Approximate values from a learned model for possibly hypothetical materials:

At the ML-DFT-r2SCAN level, crystalline Pt3Ni deposited on a-Al2O3, with 7 O/nm² at the interface (remark: a learned potential made the glass) shows a rigid work of separation of 1.54 J/m². At the ML-DFT-r2SCAN level, Fe63Hf19Mo18 amorphous alloy (remark: a learned potential made the glass; the modulus is about 15% above a fully relaxed glass's) shows an E of 129 GPa. At the ML-DFT-r2SCAN level, a dilute Au solute in W (Pm-3n) shows an enthalpy of dissolution of the solute from its elemental form of 1.41 eV. According to ML-DFT-r2SCAN, the (11-1) face of LiGaMo2S8 (P-1) has a γ_surf of 0.14 J/m². At the ML-DFT-r2SCAN level, crystalline CuIr deposited on a-ZrO2, with 2 O/nm² at the interface (remark: a learned potential made the glass; this method failed a lab check) shows a metal gate effective work function of 5.09 eV. At the ML-r2SCAN+rVV10 level, Nb3Te6AuSe3 (I4mm) shows a ħω_p of 1.77 eV. At the ML-DFT-r2SCAN level, RbSmP4O12 (P2_1/c) shows a conduction-band effective mass of 0.54 m₀. According to ML-DFT-r2SCAN, Ca2Cu2S3 (P6_3/mmc) has a formation energy per atom of -1.46 eV atom⁻¹. At the ML-DFT-PBEsol level, Sc2CYb (P6_3/mmc) shows a formation energy per atom of -0.30 eV atom⁻¹. At the ML-DFT-r2SCAN level, a Pd2Si/3C-SiC(110) Schottky contact shows an interfacial energy γ of 2.33 J/m². According to ML-DFT-r2SCAN, YPdFe2 (P4/nmm) has an estimated Eg of 0.00 eV. At the ML-DFT-r2SCAN level, Ga and Ge on each other's sites in Ba3Ga3SbGe2O14 (P321) (charge: 0) shows a site-exchange energy for two neighboring atoms of 0.77 eV. At the ML-r2SCAN+rVV10 level, bilayer La2SbTe2 (remark: this method failed a lab check) shows a work of adhesion of 0.311 J/m². According to ML-r2SCAN+rVV10, C16H15BrN2OS2 (P-1) has an effective mass of a hole (m*h) of 8.7 m₀. At the ML model of the study of a defect (r2SCAN, against HSE06's band edges) level, interstitial H in AuTaO3 (C2/m) (remark: further charges may be stable) shows a defect formation energy at mid-gap under the most favorable growth conditions of 1.30 eV. At the ML-r2SCAN+rVV10 level, the (01-12) face of LiSnCl3 (R3c) shows a γ_surf of 0.23 J/m².